Surrogate-model predictions

surrogate HSE06 hybrid DFT predicts that the F_O-Be_i complex in IGZO [P2/m, #10] (alloy in an ordered configuration) has an association energy (p-type limit, E_F = E_v, > 0 is attractive) of -0.71 eV. ML-estimated HSE06 hybrid DFT predicts that the Ag_Zr-La_Zr complex in monoclinic zirconia has an association energy (neutral defects, > 0 is attractive) of 1.06 eV. ML-predicted HSE06 hybrid DFT gives the Hf_Ga-Be_i complex in wurtzite gallium nitride an association energy ((Hf_Ga–Be_i)^{•••} formed from Hf_Ga^{•} + Be_i^{••}, > 0 is attractive) of -0.89 eV. ML-estimated HSE06 hybrid DFT predicts that the Ag_Si-O_i complex in diamond cubic silicon [Fd-3m, #227] has an association energy (neutral defects, > 0 is attractive) of 0.5 eV.